Estimated by a model fitted to DFT

| crystal | symmetry | system | functional | remark | result |
|---|---|---|---|---|---|
| wurtzite GaN | P63mc | As on N's site next to interstitial Co | ML-estimated HSE06 | shallow levels aren't counted | (+2/+1) thermodynamic transition level above the valence band edge 1.43 eV |
| HfO2 | Pca21 | B on Hf's site next to C on O's site | surrogate HSE06 | shallow levels aren't counted | (0/−3) thermodynamic transition level above the valence band edge 3.74 eV |
| alpha-aluminum(III) oxide | #167 | Ca_Al–F_O | estimated HSE06 | shallow levels aren't counted | (0/−2) thermodynamic transition level above the valence band edge 7.73 eV |
| low quartz (silicon(IV) oxide) | - | Fe_Si–Mg_Si | ML-HSE06 | shallow levels aren't counted | (−2/−3) thermodynamic transition level above the valence band edge 5.04 eV |
| monoclinic zirconium(IV) oxide | #14 | N_O–Be_i | ML-predicted HSE06 | shallow levels aren't counted | (+7/+6) thermodynamic transition level above the valence band edge 0.73 eV |
| 3C-SiC | F-43m | Cu on C's site next to N on Si's site | surrogate HSE06 | shallow levels aren't counted | (0/−1) thermodynamic transition level above the valence band edge 1.24 eV |
| monoclinic HfZrO4 (hafnium zirconate) | #7 | C_O–Re_Zr, alloy in an ordered configuration | ML-predicted HSE06 | shallow levels aren't counted | (0/−1) thermodynamic transition level above the valence band edge 3.64 eV |
| beta-gallium sesquioxide | - | Ba_Ga–S_O | ML-predicted HSE06 | shallow levels aren't counted | (+3/+1) thermodynamic transition level above the valence band edge 1.75 eV |